# Approximate values from a learned model for possibly hypothetical materials (not first-principles results)

| Crystal | Symmetry | Method | Remark | Result |
|---|---|---|---|---|
| AuW2GaSc2 | P6_3mc | ML-r²SCAN | - | plasma energy ħω_p 2.68 eV |
| silicon magnesium boron oxide glass (Mg/(Si+Mg+B) = 0.4, B/(Si+Mg+B) = 0.03) | - | ML-r2SCAN+rVV10 | a learned potential made the glass | formation energy -2.97 eV/atom |